crystal & space group & system & functional & formation energy [eV] \\
\hline
La$_{4}$MgIr & F-43m, cubic & neutral vacant La site (VLa), lanthanum-rich environment & ML-r²SCAN & 1.55 \\